{"compound": "trigonal Sc₂TlPS₂", "space_group": "P3̄m1", "system": "Sc interstitial (Scᵢ), in the growth that favours it most", "method": "ML-r2SCAN with HSE06 band edges", "remark": "further charges may be stable", "formation energy ΔE_f with the Fermi level at the center of the bandgap [eV]": 3.22}
{"compound": "rhombohedral ZrPbO₃", "space_group": "R3c", "method": "ML-r2SCANh", "total (electronic + ionic) dielectric constant": 64.2}
{"compound": "cubic Bi₇HfY₇Sb", "space_group": "Fm3̄m", "system": "(100) surface plane", "method": "ML-r²SCAN", "electron work function [eV]": 3.85}
{"compound": "TiRuS3", "space_group": "P6322", "method": "ML-r2SCAN+rVV10", "estimated band gap E_g [eV]": 0.00}
{"compound": "crystalline Tl3W on amorphous ZrO2", "method": "ML-r²SCAN", "remark": "a learned potential made the glass; this method failed a lab check", "effective work function [eV]": 3.91}
{"compound": "Ta3NiB7", "space_group": "Cmcm", "method": "ML-r²SCAN", "B_0 [GPa]": 303}
{"compound": "tetragonal PbCa₇Se₆S₂", "space_group": "P4/mmm", "method": "ML-r2SCAN and r2SCAN+rVV10", "total (electronic + ionic) dielectric constant": 17.4}
{"compound": "trigonal Ir₂Ni₂InCa", "space_group": "P3m1", "system": "(112̄0) surface plane", "method": "ML-r²SCAN", "specific surface energy [J/m^2]": 1.62}
{"compound": "KTa₀.₅Nb₀.₅O₃/YScO₃ interface grown on SrTiO₃(001)", "method": "an ML model of a dielectric-dependent hybrid with spin–orbit coupling", "remark": "this method failed a lab check", "VBM of KTa₀.₅Nb₀.₅O₃ relative to YScO₃ [eV]": -0.03}
{"compound": "amorphous SiO2/HfO2 with an oxide layer of 50% Gd and 50% Ba", "method": "ML-r²SCAN", "remark": "a learned potential made the glass; this method failed a lab check; the HfO2 is largely crystalline", "V_t shift [V]": -0.970}
{"compound": "monoclinic AuKO₂", "space_group": "P2₁/c", "method": "ML-r²SCAN", "remark": "without LO-TO splitting", "highest phonon wavenumber at q = 0 (without LO–TO splitting) [cm^-1]": 612}
{"compound": "1L-HfS₂/Ti(0001) interface", "method": "ML-r2SCAN+rVV10 with HSE06 band edges", "remark": "this method failed a lab check", "φ_Bn [eV]": 0.56}
{"compound": "MgY on AlN(0001)", "method": "ML-r2SCAN with HSE06 band edges", "remark": "this method failed a lab check", "φ_Bn [eV]": 2.52}
{"compound": "tetragonal Hg₂TlCs₃Br₈", "space_group": "I4̄", "method": "ML-HSE06", "estimated band gap E_g [eV]": 3.05}
{"compound": "tetragonal Sn₅La₈Sb", "space_group": "I4̄", "method": "ML-r²SCAN", "Drude plasma frequency [eV]": 1.25}
{"compound": "Pb(111)/La₂O₃(0001) stack", "method": "ML-r2SCAN+rVV10 with HSE06 band edges", "φ_Bn [eV]": 2.21}
{"compound": "MgAl10Pd7Pt", "space_group": "P3m1", "method": "ML-r2SCAN+rVV10", "B_0 [GPa]": 142}
{"compound": "rhombohedral Cd₂SrAs₆O₁₈", "space_group": "R3̄m", "method": "ML-r2SCAN+rVV10", "electron band mass [mₑ]": 0.34}
{"compound": "I-4 Zr3Te(110) on P-3m1 CaMg2As2(0001)", "method": "ML-r2SCAN+rVV10", "remark": "this method failed a lab check", "work of separation (WoS) [J/m^2]": 1.90}
{"compound": "amorphous Al47Mg40Ta7Si6 oxide", "method": "ML-r²SCAN", "remark": "a learned potential made the glass", "formation energy [eV atom⁻¹]": -3.01}
{"compound": "YTl4B2Te3RhO15", "space_group": "R-3m", "method": "ML-r²SCAN", "E_form [eV atom⁻¹]": -1.62}
{"compound": "rhombohedral TiCrHo₂Te₆", "space_group": "R3", "method": "ML-HSE06", "remark": "4f levels left out", "estimated band gap E_g [eV]": 0.31}
{"compound": "triclinic B₂₇As₂₅N₂", "space_group": "P1", "method": "ML-r²SCAN", "remark": "without LO-TO splitting", "highest phonon wavenumber at q = 0 (without LO–TO splitting) [cm^-1]": 987}
{"compound": "amorphous 87.6SnO₂–8.4In₂O₃–3.9Al₂O₃ (mol%)", "method": "ML-r2SCAN+rVV10", "remark": "a learned potential made the glass", "mass density ρ_m [g cm⁻³]": 6.47}